Estimates for ideal, clean interfaces

formula	theory	remark	work of separation [J/m²]
tetragonal ScPO₄(110) covered by cubic HfIr₃(111)	estimated r2SCAN+rVV10	this method failed a lab check: work of separation	1.49
orthorhombic Sr₂PdO₃(001) covered by tetragonal CuGaSe₂(110)	estimated r2SCAN+rVV10	-	0.57
tetragonal AlInP₂(001) [zincblende (100)] covered by tetragonal TiAl(001)	estimated r2SCAN+rVV10	this method failed a lab check: work of separation	3.14
P63/mcm Hf5Ge3(0001) on C2/m TaAs2(20-1)	estimated r2SCAN+rVV10	-	2.82
cubic KCl(110) covered by hexagonal Ru(10-11)	estimated r2SCAN+rVV10	this method failed a lab check: work of separation	0.61
I4/mmm SnF4(001) on Fm-3m NaI(100)	estimated r2SCAN+rVV10	-	0.19
tetragonal ZrAl₃(001) covered by orthorhombic Ir₂Si(100)	estimated r2SCAN+rVV10	-	5.28
rhombohedral AlF₃(10-11) covered by orthorhombic Cu₃Al(021)	estimated r2SCAN+rVV10	this method failed a lab check: work of separation	0.53
cubic HfMo₂(110) covered by hexagonal Ti₂GaC(0001)	estimated r2SCAN+rVV10	-	4.08
hexagonal Ru(10-10) covered by cubic TiW(100) [bcc (100)]	estimated r2SCAN+rVV10	-	5.34
orthorhombic Ru₅Si₃(110) covered by cubic LaPt₂(110)	estimated r2SCAN+rVV10	-	3.72
tetragonal NbAs(101) covered by orthorhombic SrSn(001)	estimated r2SCAN+rVV10	-	1.61
I4/mcm Ta2Ni(110) on Fm-3m Al(111)	estimated r2SCAN+rVV10	-	5.17
Fm-3m Pb(111) on Pm-3m Ni3Si(110)	estimated r2SCAN+rVV10	-	2.77
Pm-3m Ti3AlC(100) on P63/mmc Ti2InN(0001)	estimated r2SCAN+rVV10	-	4.11
tetragonal Ca₄As₂O(001) covered by cubic CaTe(100)	estimated r2SCAN+rVV10	-	1.06
orthorhombic Cu₃Ge(100) covered by orthorhombic ScGe(001)	estimated r2SCAN+rVV10	-	1.97
hexagonal NdGa₂(0001) covered by cubic CoSi₂(111)	estimated r2SCAN+rVV10	-	2.84
Fe(110)–TiSi₂(010) (C49 structure) interface	estimated r2SCAN+rVV10	this method has passed no lab check, and failed one on pairs that react	3.93
cubic AlP(110) covered by rhombohedral NaYS₂(10-14)	estimated r2SCAN+rVV10	-	0.79
cubic PrN(100) covered by cubic ZrRh₃(110)	estimated r2SCAN+rVV10	this method failed a lab check: work of separation	2.68
cubic BeS(110) covered by tetragonal Pt₂Si(112)	estimated r2SCAN+rVV10	this method failed a lab check: work of separation	0.85
orthorhombic V₂MoO₈(010) covered by orthorhombic BaMgF₄(010)	estimated r2SCAN+rVV10	-	0.65
tetragonal Ba₂PbO₄(001) covered by cubic VRh₃(100)	estimated r2SCAN+rVV10	this method failed a lab check: work of separation	2.22